InBa<sub>2</sub>SbSe<sub>5</sub> (Cmc2<sub>1</sub>) by ML-r2SCAN => r2SCAN gap without the coupling 1.17 eV
Ca3Y5Ga4N11 (Cmc21) by ML-r2SCAN => elastic constant (C66) 75.6 GPa
amorphous N43Si57 at 2.513 g/cm³ by ML-r²SCAN+rVV10 (remark: a learned potential made the glass; the potential biases the coordination) => mean coordination 3.4
Ga<sub>3</sub>Pt<sub>4</sub>Ca<sub>2</sub> (Cmce) by ML-r2SCAN => rms Fermi velocity 5.04 ×10⁵ m/s
Rh<sub>2</sub>TaP (Pnma) by ML-r2SCAN => elastic constant (C12) 203 GPa
Fe<sub>9</sub>BaSi<sub>4</sub> (P2<sub>1</sub>2<sub>1</sub>2<sub>1</sub>) by ML-r2SCAN => interband ε2 (0.5 eV) 69
RbTbS<sub>2</sub>(10-11) (R-3m)/MgSe(100) (Fm-3m) by ML-r²SCAN+rVV10 => interface dipole -1.59 eV
Ni<sub>6</sub>HgS<sub>8</sub> (R-3) by ML-r2SCAN => cohesive energy 3.80 eV/atom
NiSc<sub>2</sub>Sb<sub>4</sub> (P-4m2) by ML-r2SCAN => absorption of a small sphere in water (400 to 700 nm) 16.4 μm²/μm³
RhZn2GaSe5 (C2/m) by ML-r2SCAN => net moment 0.000 μB/atom
C<sub>16</sub>H<sub>24</sub>Br<sub>4</sub>N<sub>2</sub>Zn (P1) by ML-r²SCAN+rVV10 shifted to the HSE06 gap => birefringence at 589 nm 0.149
C4H18Y2Cl4O8 (P21/c) by ML-r²SCAN+rVV10 shifted to the HSE06 gap => birefringence at 589 nm 0.039